Estimates for ideal, clean interfaces

Fe4N(100) [Pm-3m] deposited on MoGe2(001) [Pnma]
functional: ML-r2SCAN+rVV10
interfacial work of separation: 3.94 J/m^2

R-3m LiPb(01-12) on Pnma Sr2Si(100)
functional: ML-r2SCAN+rVV10
remark: this method failed a lab check: work of separation
interfacial work of separation: 0.85 J/m^2

Pnma SrRuO3(010) on R-3 La4Ti3O12(10-14)
functional: ML-r2SCAN+rVV10
remark: this method failed a lab check: work of separation
interfacial work of separation: 1.6 J/m^2

RbLaO2(0001) [R-3m] deposited on HfO2(101) [P4_2/nmc]
functional: ML-r2SCAN+rVV10
interfacial work of separation: 0.37 J/m^2

VH2(110) [Fm-3m] deposited on Pb(100) [Fm-3m]
functional: ML-r2SCAN+rVV10
interfacial work of separation: 1.22 J/m^2

In(110) [I4/mmm] deposited on Nb2Se(001) [C2/m]
functional: ML-r2SCAN+rVV10
interfacial work of separation: 0.88 J/m^2

Ir(001)–Sr-terminated SrHfO3(010) interface
functional: ML-r2SCAN+rVV10
remark: this method failed a lab check: a work of adhesion's change between two substrates
interfacial work of separation: 1.32 J/m^2

Mg2Ge(111) [Fm-3m] deposited on BeO(10-10) [P6_3mc]
functional: ML-r2SCAN+rVV10
interfacial work of separation: 0.59 J/m^2

P63/mmc Ti3Al(0001) on P-3m1 MgAl2C2(0001)
functional: ML-r2SCAN+rVV10
remark: this method failed a lab check: work of separation
interfacial work of separation: 2.34 J/m^2

Mn2Au(001) [I4/mmm] deposited on Mo3Al2C(110) [P4_132]
functional: ML-r2SCAN+rVV10
interfacial work of separation: 3.88 J/m^2

P-6m2 TaN(10-10) on I-4 ZnIn2Se4(100)
functional: ML-r2SCAN+rVV10
remark: this method failed a lab check: work of separation
interfacial work of separation: 0.27 J/m^2

Au(001)–SrVO3(110) interface
functional: ML-r2SCAN+rVV10
remark: this method has passed no lab check, and failed one on pairs that react
interfacial work of separation: 0.85 J/m^2

SrN6(011) [Fddd] deposited on CuGaSe2(101) [I-42d]
functional: ML-r2SCAN+rVV10
interfacial work of separation: 0.4 J/m^2

Nb4N5(100) [I4/m] deposited on GaS(0001) [P6_3/mmc]
functional: ML-r2SCAN+rVV10
remark: this method failed a lab check: work of separation
interfacial work of separation: 0.65 J/m^2

MgBr2(0001) [P-3m1] deposited on TlBiTe2(0001) [R-3m]
functional: ML-r2SCAN+rVV10
interfacial work of separation: 0.18 J/m^2

Sr3Sn2O7(100) [Cmcm] deposited on PrSF(001) [P4/nmm]
functional: ML-r2SCAN+rVV10
interfacial work of separation: 0.94 J/m^2

CuAu(101)–YAlO3(100) interface
functional: ML-r2SCAN+rVV10
remark: this method failed a lab check: a work of adhesion's change between two substrates
interfacial work of separation: 1.08 J/m^2

Pt(001) on HfSi2(101) (C49 structure)
functional: ML-r2SCAN+rVV10
remark: this method has passed no lab check, and failed one on pairs that react
interfacial work of separation: 4.87 J/m^2

Co(10-10) [P6_3/mmc] deposited on Cr2AlC(0001) [P6_3/mmc]
functional: ML-r2SCAN+rVV10
interfacial work of separation: 5.07 J/m^2

NiSb(0001) [P6_3/mmc] deposited on AgGaSe2(110) [I-42d]
functional: ML-r2SCAN+rVV10
remark: this method failed a lab check: work of separation
interfacial work of separation: 1.75 J/m^2

Im-3m V(110) on Fd-3m Ge(110)
functional: ML-r2SCAN+rVV10
remark: this method failed a lab check: work of separation
interfacial work of separation: 3.48 J/m^2

AlGaN2(110) [Pmc2_1] [wurtzite (10-10)] deposited on In2Ge2O7(111) [C2/m]
functional: ML-r2SCAN+rVV10
interfacial work of separation: 2.14 J/m^2

CsBr(110) [Pm-3m] deposited on AlF3(10-14) [R-3c]
functional: ML-r2SCAN+rVV10
interfacial work of separation: 0.49 J/m^2

ZnS(111)B [F-43m] deposited on Cs2SnCl6(111) [Fm-3m]
functional: ML-r2SCAN+rVV10
interfacial work of separation: 0.49 J/m^2